Approximate values from a learned model for real and hypothetical materials

ML-r2SCAN+U predicts that the (001) surface of Al3As2PO9 in P-1 has an estimated gap at face of 4.18 eV.

ML-r2SCAN shifted to the HSE06 gap gives Th(SeO<sub>3</sub>)(SeO<sub>4</sub>) in P2<sub>1</sub>/c an onset of direct absorption at 1 per μm of 5.98 eV.